Neural-network predictions for real and hypothetical materials

formula; symmetry; case; functional; remark; result
Zn9CdIn6GeSe21; Pc; -; ML-r2SCAN+rVV10; -; shear modulus 21.1 GPa
SmTlSi; Cmcm; -; ML-r²SCAN; -; plasma energy in r2SCAN 3.98 eV
P63/mmc Re(10-11) on 6H SiC(0001)B; -; -; ML-r2SCAN+rVV10; this method failed a lab check; work of separation 5.47 J/m²
Na3Si2Ge4N9(101) surface; I212121; -; ML-r2SCAN+rVV10; -; ionization energy 4.35 eV
Sn; I41/amd; dilute Pd solute; ML-r²SCAN; -; heat of solution from its element -0.49 eV
NiBr2 (2L); -; -; ML-r2SCAN+rVV10; this method failed a lab check; work of separation 0.220 J/m²
Ca4As2Se; R-3m; -; ML-r²SCAN; -; energy of formation -1.59 eV/atom
Ba dissolved in Ta at 900 K; -; -; ML-r²SCAN; -; free energy of segregation to grain boundaries -1.66 eV